Machine-learning estimates, not calculations

compound	functional	remark	work of separation [J/m²]
cubic ZrRu(110) grown on cubic ScPt(110)	ML-estimated r2SCAN+rVV10	-	3.9
rhombohedral LaCuO₃(011̄2) grown on orthorhombic LaRhO₃(100)	ML-estimated r2SCAN+rVV10	this method failed a lab check: work of separation	2.3
P63mc AlN(11-20) on R-3m LiCoO2(0001)	ML-estimated r2SCAN+rVV10	-	1.2
hexagonal NbAu₂(112̄0) grown on cubic CdSe(100)	ML-estimated r2SCAN+rVV10	this method failed a lab check: work of separation	2